Predictions of a model fitted to DFT for materials that may not exist (not first-principles results)

ML-DFT (r2SCAN) run on Sr2Sc2O5 [Ima2] finished: largest thickness-shear coupling k² = 3 %
ML-r²SCAN+U and HSE06 run on triclinic CdSc₂RuO₆ [P1] finished: largest thickness-shear coupling k² = 5 %